Crystal; Method; Remark; Conduction-band edge of the second layer above that of the first layer [eV]
AlAs/InxAl1−xAs (x = 0.25) heterojunction on ZnTe(110); ML-HSE06+SOC; this method failed a lab check; 0.00